Surrogate-model predictions

Calculations on the Ag$_{\mathrm{Ga}}$-Hf$_{\mathrm{Ga}}$ associate in beta-gallium oxide with estimated HSE06 yield a pair binding energy (> 0 is attractive) for neutral pair from neutral constituents of 3.24 eV.
With ML-predicted HSE06, we obtain for the K$_{\mathrm{Mg}}$-Re$_{\mathrm{Mg}}$ associate in rock-salt magnesium oxide (remark: shallow levels aren't counted) an E$_{CBM}$ - E(0/1-) of 1.29 eV.